Estimates, from a fitted model

For each compound: ML-estimated Young's modulus [gigapascals]; ML-estimated room-temperature thermal conductivity [W/(m K)]
TaTi4Ni2Rh5 is 222 9.6
C3Fe2Dy2 is 174 4.68
ZrSe4 is 43.8 2.32
Ca2Gd3As3RuO16 is 116 2.35
NbCo1.88Pt0.12 is 285 12.9
TaNbAl2O8 is 244 2.27
S0.9Pt0.1 (Im-3m, no. 229) is 27.2 4.17
ZnBi4S7 is 54 0.80
Er0.667Yb0.667Lu0.6603Y0.0067Si2O7 is 193 4.28
Pt3Si is 183 5.4
ClNiP is 68 7.0
MnSn0.1667Ge0.1667N0.3233O0.01 is 170 4.91
TmN2 is 265 12.4
ZrSn is 136 13.5
Dy3AlGa2 is 107 8.0
ZnIn is 29.7 96
Tm2Hf3Ir2O13 is 187 2.79
Ti4ZnC4N (Fm-3m, no. 225) is 336 20.6
Co7C3 is 229 8.7
Ta2SnC is 222 30.8
HgZn0.9Cd0.1Te2 is 47.0 0.95
La2Mg3Pd9P7 is 136 17.3
Ta2H (tantalum hemihydride) is 213 35.7
SiC4Hf4H10 is 145 8.6
Ir0.85Co0.15O2 is 240 60
CeMnGe2 is 121 2.60
Sc0.44Al0.56N (P63mc) is 249 12.4
LiCoPSe4 (Pnma, no. 62) is 35.8 1.84
Cu3B2Mo3O15 is 85 2.76
Sr2YTl3O7 is 107 1.24
TiH6N2O10 is 30.9 1.34
ZrVHfTaNbC5 is 455 14.3